FeAs$_{2}$ (101)/Na$_{3}$As (10$\bar{1}$0) junction by ML-r²SCAN+rVV10 with HSE06 band edges => VBO (FeAs$_{2}$ relative to Na$_{3}$As) 0.2 eV
Amm2 BaTiO3(010) on Pn-3m Cu2O(110) by ML-r²SCAN+rVV10 with HSE06 band edges => VBO (BaTiO$_{3}$ relative to Cu$_{2}$O) -2.4 eV
ZrSe$_{3}$ (101)/BiAlO$_{3}$ (11$\bar{2}$0) junction by ML-r²SCAN+rVV10 with HSE06 band edges => VBO (ZrSe$_{3}$ relative to BiAlO$_{3}$) 2.4 eV
hexagonal MoS$_{2}$ (0001)/Cu$_{3}$NbSe$_{4}$ (100) junction by ML-r²SCAN+rVV10 with HSE06 band edges => VBO (MoS$_{2}$ relative to Cu$_{3}$NbSe$_{4}$) -0.4 eV